Surrogate-model predictions

Compound  Theory  Remark  W<sub>sep</sub> [J m⁻²]
rhombohedral PdCoO<sub>2</sub> (01-15)/wurtzite-derived Mg<sub>2</sub>PN<sub>3</sub> (100) interface  estimated r²SCAN+rVV10  this method failed a lab check: work of separation  1.43